Machine-learning estimates, not calculations

Task: estimate the ML-r2SCAN+rVV10 result for BaZnF<sub>4</sub>(110) covered by Pd(100) (remark: this method failed a lab check: work of separation).
Answer: work of separation per unit area 0.6 J/m²

Task: estimate the ML-r2SCAN+rVV10 result for P63/mmc Zr(0001) on Pnma PtSi(101).
Answer: work of separation per unit area 4.1 J/m²

Q: What does ML-r2SCAN+rVV10 give for Ca(001) on rock salt-structured SrO(001) (remark: this method failed a lab check: a work of adhesion's change between two substrates)?
A: The interface separation energy is 0.6 J/m².

Q: What does ML-r2SCAN+rVV10 give for Ti<sub>3</sub>InN(110) covered by Mo<sub>2</sub>N(101)?
A: The work of separation per unit area is 4.9 J/m².

Task: estimate the ML-r2SCAN+rVV10 result for Pnma HfSi(001) on I4/mmm In(110).
Answer: work of separation per unit area 1.7 J/m²

Q: What does ML-r2SCAN+rVV10 give for trigonal Pr<sub>2</sub>O<sub>3</sub>(0001) covered by TiRe(110) (remark: this method failed a lab check: work of separation)?
A: The work of separation per unit area is 1.9 J/m².

Q: What does ML-r2SCAN+rVV10 give for Cmcm Pd3S(001) on Pnma IrSi(011)?
A: The work of separation per unit area is 2.6 J/m².

Task: estimate the ML-r2SCAN+rVV10 result for F-43m InSb(110) on Pn-3m SiC2N4(100).
Answer: work of separation per unit area 1.2 J/m²

Task: estimate the ML-r2SCAN+rVV10 result for Ba(110) on Ti2N(101) (anti-rutile structure) (remark: this method has passed no lab check, and failed one on pairs that react).
Answer: interface separation energy 1.5 J/m²

Q: What does ML-r2SCAN+rVV10 give for P63/mmc Ta2AlC(0001) on Fd-3m YPt2(110)?
A: The work of separation per unit area is 4.5 J/m².

Q: What does ML-r2SCAN+rVV10 give for Li(110) covered by SrNbO<sub>3</sub>(100)?
A: The work of separation per unit area is 1 J/m².

Task: estimate the ML-r2SCAN+rVV10 result for W<sub>2</sub>C(111) covered by A15 W(100).
Answer: work of separation per unit area 5.6 J/m²

Task: estimate the ML-r2SCAN+rVV10 result for Ni<sub>3</sub>Ge(110) covered by WC(10-10).
Answer: work of separation per unit area 4.8 J/m²

Task: estimate the ML-r2SCAN+rVV10 result for F-43m GaAs(110) on Fm-3m Li2O(111).
Answer: work of separation per unit area 0.3 J/m²

Task: estimate the ML-r2SCAN+rVV10 result for Bi<sub>2</sub>Te<sub>3</sub>(0001) covered by CuGaS<sub>2</sub>(110).
Answer: work of separation per unit area 0.3 J/m²

Q: What does ML-r2SCAN+rVV10 give for Au(001) on ZrO<sub>2</sub>(110) (polar orthorhombic hafnia type) (remark: this method failed a lab check: a work of adhesion's change between two substrates)?
A: The interface separation energy is 1 J/m².